RbK(NH₂)₂ (Pm) / ML-hybrid DFT (HSE06) / high-frequency dielectric constant: 2.48